Q: What does ML-DFT (r2SCAN) give for hexagonal Cu$_6$S$_8$SiW (space group P6$_3$mc, hexagonal)?
A: The hole mass is 1.58 m_e.

Task: estimate the ML-r2SCAN with HSE06's shift result for a-La–Ca–Lu–O (18.5 at.% La, 15.5 at.% Ca, 9.1 at.% Lu and 56.9 at.% O) (remark: a learned potential made the glass; this method failed a lab check).
Answer: estimated Tauc gap 4.73 eV